## orthorhombic PdF4(100)/hexagonal MoSe2(0001), coincidence cell 2
ML-r2SCAN+rVV10 with HSE06 band edges results
valence band discontinuity ΔE_v (positive if higher in PdF4): -1.83 eV